Approximate values: calculated results with some random noise added.

The approximate HSE06 pairing energy (energy released on pairing) for neutral pair from neutral constituents for a substitutional fluorine impurity at the oxygen site adjacent to a substitutional indium impurity at the hafnium site in monoclinic hafnia (P2₁/c) is about 5.86 eV.
For the pairing energy (energy released on pairing) for neutral pair from neutral constituents of a substitutional boron impurity adjacent to a substitutional germanium impurity in silicon, approximate HSE06 yields -0.83 eV.
Approximate HSE06 predicts the pairing energy (energy released on pairing) for neutral pair from neutral constituents for a substitutional aluminum impurity at the hafnium site adjacent to a substitutional scandium impurity at the hafnium site in monoclinic hafnia (remark: the host may rearrange around Al_Hf–Sc_Hf(0)) to be about 1.5 eV.
With the approximate HSE06 functional, the pairing energy (energy released on pairing) for neutral pair from neutral constituents for a substitutional beryllium impurity at the gallium site adjacent to a substitutional calcium impurity at the gallium site in gallium(III) nitride works out to 1.17 eV.
This section concerns As on Si's site next to In on Si's site in diamond cubic Si (Fd-3m), whose pairing energy (energy released on pairing) for neutral pair from neutral constituents in approximate HSE06 is 1.8 eV.
